Compound; Space group; Theory; Estimated E_gap [eV]
NaF (sodium fluoride); P6_3/mmc; ML-r2SCAN; 6.71
Al2Co2Ge; P4/mbm; ML-r2SCAN; 0.00
Ag5Ga2; C2/c; ML-r2SCAN+rVV10; 0.00
Sr3ZnP2H4F2; C222; ML-r2SCAN; 1.92